Cu4Ni15Si (P4/mmm), (0 0 1)-oriented surface | an ML model of the study of adsorption in HSE06+D4 (starting from r2SCAN's structures) | energy of adsorption of hydrogen from D4-corrected HSE06 -0.73 eV
RuBiSb (P213), (100) surface | ML-r²SCAN | energy of sulfur adsorption with the regularized-restored SCAN (r²SCAN) functional -0.59 eV
HfGa2N3 (P-3m1), (10-12)-oriented surface | ML-RPBE | ΔE_O (RPBE) -0.06 eV
Hf2MnSr2O8 (C2/m), (1 0 1)-oriented surface | an ML model of the study of adsorption in HSE06+D4 (starting from r2SCAN's structures) | HSE06-D4 adsorption energy of CO -0.95 eV
Ti4Al4Ga12CoAg2 (Pm), (001) surface | ML-r²SCAN | energy of nitrogen adsorption with the regularized-restored SCAN (r²SCAN) functional -0.44 eV
CsZr4N5 (P63/mmc), (11-20) surface | ML-RPBE | *OH adsorption energy ΔE from RPBE -1.86 eV
Si2TeSe2 (C2/m), (1 0 0)-oriented surface | ML-RPBE | ΔE_C (RPBE) 4.45 eV
DyW2Al2B (P4/mmm), (103) surface | an ML model of the study of adsorption in HSE06+D4 (starting from r2SCAN's structures) | HSE06-D4 adsorption energy of OH -2.16 eV
Sn3TeSe2 (P1), (1 0 1)-oriented surface | an ML model of the study of adsorption in HSE06 (starting from r2SCAN's structures) | HSE06 adsorption energy of H 0.91 eV
Hf2PSe2 (R-3m), (0001) surface | ML-r²SCAN | energy of hydrogen adsorption with the regularized-restored SCAN (r²SCAN) functional 1.19 eV
Ti4RhN2 (I4/mmm), (301) surface | an ML model of the study of adsorption in HSE06+D4 (starting from r2SCAN's structures) | energy of adsorption of sulfur from D4-corrected HSE06 -3.55 eV
BaCaC2O6 (C2/c), (1 1 0)-oriented surface | an ML model of the study of adsorption in HSE06 (starting from r2SCAN+rVV10's structures) | HSE06 adsorption energy of H 1.59 eV
Y2TiGe (Amm2), (001) surface | ML-BEEF-vdW, on RPBE's structures | E_ads of CO (BEEF-vdW) -2.21 eV
Ti9S2 (Pbam), (0 1 0)-oriented surface | ML-r²SCAN | energy of hydrogen adsorption with the regularized-restored SCAN (r²SCAN) functional -1.36 eV
BiAuSb2 (C2/m), (2 0 1)-oriented surface | ML-r²SCAN | adsorption energy of CO calculated with the r²SCAN functional -0.23 eV
YSbS3 (Pnma), (001) surface | an ML model of the study of adsorption in HSE06+D4 (starting from r2SCAN's structures) | energy of adsorption of fluorine from D4-corrected HSE06 0.77 eV
Au2Pt2NiRu2 (Pnma), (1 0 0)-oriented surface | ML-r²SCAN | energy of fluorine adsorption with the regularized-restored SCAN (r²SCAN) functional 0.83 eV
PbOsV2 (Fm-3m), (1 1 0)-oriented surface | an ML model of the study of adsorption in HSE06+D4 (starting from r2SCAN's structures) | energy of adsorption of oxygen from D4-corrected HSE06 -1.94 eV
NiC2As3 (Cmcm), (1 3 0)-oriented surface | an ML model of the study of adsorption in HSE06 (starting from r2SCAN's structures) | HSE06 adsorption energy of H2O -0.44 eV
AgNiCe (Pnma), (2 1 0)-oriented surface | ML-RPBE | ΔE_O (RPBE) -1.71 eV
SnRh (P6_3/mmc), (30-31)-oriented surface | an ML model of the study of adsorption in HSE06 (starting from r2SCAN's structures) | HSE06 adsorption energy of H -0.52 eV
Rh2Sc (Pnma), (0 1 3)-oriented surface | an ML model of the study of adsorption in HSE06 (starting from r2SCAN's structures) | HSE06 adsorption energy of S -2.78 eV
Zn2SiSnAs2P2 (P2_12_12_1), (1 1 2)-oriented surface | an ML model of the study of adsorption in HSE06+D4 (starting from r2SCAN's structures) | energy of adsorption of sulfur from D4-corrected HSE06 -0.54 eV
Al2IrMn (I4/mmm), (0 0 1)-oriented surface | ML-RPBE | ΔE_H (RPBE) -0.41 eV
Sn6V6Lu (P6/mmm), (0001)-oriented surface | ML-RPBE | ΔE_C (RPBE) 1.27 eV
Co4InAl (P4/nmm), (001) surface | an ML model of the study of adsorption in HSE06 (starting from r2SCAN's structures) | HSE06 adsorption energy of CO -0.50 eV
Au3Si (C2), (1 0 0)-oriented surface | ML-RPBE | ΔE_O (RPBE) 0.09 eV
TiCo2Ge2 (I4/mmm), (102) surface | ML-RPBE | *CH3 adsorption energy ΔE from RPBE 0.58 eV
Hf2ScTlN2 (P6_3/mmc), (0001)-oriented surface | ML-RPBE | *OH adsorption energy ΔE from RPBE -2.48 eV
Cr2ZnSe4 (Fd-3m), (1 0 0)-oriented surface | ML-RPBE | ΔE_O (RPBE) 1.04 eV
Pd8In2Al (Immm), (121) surface | ML-r²SCAN | energy of oxygen adsorption with the regularized-restored SCAN (r²SCAN) functional 0.41 eV
SnAuCu (I4/mmm), (0 0 1)-oriented surface | ML-RPBE | ΔE_H (RPBE) 0.46 eV